## Zr-Ta-In compound ZrTaIn (P4/nmm)
ML-r2SCAN meta-GGA results
imaginary dielectric function ε_2 (interband only) at 2 eV: 20.1

## Ge1 I6 K2 O18 (R-3)
ML-r2SCAN meta-GGA results
vibrational contribution to the free energy at 50 K: 62.9 meV/atom

## silver magnesium gallium oxide AgMg2GaO4 (I-42m)
ML-r2SCAN meta-GGA results
maximum phonon gap: 62 cm^-1

## Li4 Se6 Si2 Sn1 (C2)
ML-r²SCAN shifted to the HSE06 gap results
ideal solar conversion efficiency of a 0.5 micron thick PV cell without phonon-assisted absorption: 9.5 %

## molybdenum silicide Mo2Si5 (I4/mmm)
ML-r2SCAN meta-GGA results
magnetisation μ_0M: 0.015 T

## ZnGeN2 (100)/Sm2O2Se (01-11), coincidence cell 2
ML-r²SCAN+rVV10 results
interface dipole Δ: 1.00 eV

## uranium gallium silver arsenide UGaAg4As4 (Pmma)
ML-r2SCAN meta-GGA results
light transmittance τ_v of a 10 nm layer: 23.3 %

## Co3Ge4Pd4Pt3 (I213)
ML-r2SCAN meta-GGA results
spin polarization ratio at the Fermi energy (absolute value): 0.8 %

## Pd-Mn-In compound PdMnIn2 (Pbcn)
ML-r2SCAN meta-GGA results
lowest bulk plasmon energy: 12.4 eV

## Y-Zn compound YZn (Pm-3m)
ML-r2SCAN meta-GGA results
absorptance averaged over the solar spectrum in the opaque limit: 47.9 %

## calcium antimonide Ca3Sb4 (Fdd2)
ML-r²SCAN+rVV10 results
imaginary dielectric function ε_2 (interband only) at 1.5 eV: 16.4

## ScB2 (10-11)/ferroelectric orthorhombic ZrO2 (110), coincidence cell 3
ML-r²SCAN+rVV10 results
interface dipole Δ: 1.01 eV